Estimates, from a fitted model

The tabulated ML-estimated volume per atom of LiH8C5SO3N is 9.77 Å³.